A fitted model's guesses for real and hypothetical materials.

AsLiNiO4 [P4_122]
functional: ML-r²SCAN+U
bulk modulus K: 139 GPa